Properties predicted by machine learning for possibly hypothetical materials (not first-principles results).

ML-r²SCAN run on Zn in Ag at 800 K finished: GB segregation free energy = -0.14 eV